Estimates, from a fitted model

# ML-estimated band gap [eV]; ML-estimated high-frequency permittivity; ML-estimated Debye temperature [kelvin]; ML-estimated modulus of rigidity [GPa]
Sb1.95Cu0.05S3: 1.6 12 214 15.5
CuBi2I2Cl10: 1.7 4.4 129 6.4
CsNaMoO4: 4.4 2.8 241 13.9
KGdS4: 2.4 5.7 268 22.0
Hg2IrCu2Se5: 0.71 12 179 21.8
LaHo3S6: 2.3 6.5 282 35.3
InAgP14 (Imma): 1.2 11 342 27.8
BiMnOSe: 0.9 11 185 25.3
WS1.58Se0.42: 2.0 11 251 41.5
K0.57Na0.43Ag2AsS4 (I-42m): 2.4 5.6 212 13.5
wolframite-type ScNa(WO4)2: 4.2 4.2 375 45.3
AlP0.82Sb0.18: 1.8 8 451 43.8
BaLi1.6Na0.4GeSe4: 2.5 5.1 218 17.5
CdLuClO2: 4.1 3.8 265 33.0
Sr0.15Pb0.85Te0.5O0.35S0.15: 0.9 12 153 18.1
Li0.5Ge0.85Sn0.15Pb1.75S4: 2.0 7.5 201 16.8